# Surrogate-model predictions for materials that may not exist (not first-principles results)

With ML-r2SCAN+U, we obtain for Cs5PuMo3S6O27 (space group P21/c) a mean electron mass of 37 m_e. Calculations on YSc8Zn3Ge3Pt3 (space group R3m) with ML-r2SCAN, from the Fermi surface yield a mean plasma frequency of 1.97 eV. Calculations on the hydrogen interstitial (H_i) in Yb2MgS4 thiospinel with ML-DD-RSH-CAM (remark: further charges may be stable) yield a transition level above valence band (0/-1) of 2.77 eV. With ML-r2SCAN+rVV10, we obtain for a fcc Cu(100)/trigonal Ti6O(0001) stack, coincidence cell 4 (remark: this method failed a lab check) a work of separation of 4.11 J/m². With ML-DFT-r2SCAN, we obtain for Ba2LuZrHO5 (space group P3m1, no. 156) a mean electron mass of 1.12 m_e. With ML-DFT-r2SCAN, we obtain for NaAgSiF6 (space group P21/c) a mean electron mass of 0.64 m_e. Calculations on Ba4Y6ZrSn3O24 (space group Pmn21, no. 31) with ML-DFT-HSE06 yield an electronic permittivity of 3.71. Calculations on dilute-limit Cr incorporation in face-centered cubic platinum with ML-DFT-r2SCAN yield a heat of solution from its element of -1.54 eV. Calculations on amorphous Hf73Ti27 oxide with ML-r2SCAN+rVV10 (remark: a learned potential made the glass) yield a density of 8.13 g/cm³. Calculations on BaRaSi11As4P2 (space group P-62m, no. 189) with ML-DFT-r2SCAN yield a mean lattice thermal conductivity with one isotope of each element at 300 K by the Boltzmann equation in r2SCAN of 5.1 W/(m K). With ML-r2SCAN+rVV10, we obtain for a rhombohedral TlErS2(0001)/tetragonal BaSrTi2O6(110) [perovskite (100)] stack (remark: this method failed a lab check) a work of separation of 0.33 J/m². Calculations on BaCa2MgPt (space group P4/mmm) with ML-DFT-r2SCAN yield a bulk modulus of 32.4 GPa.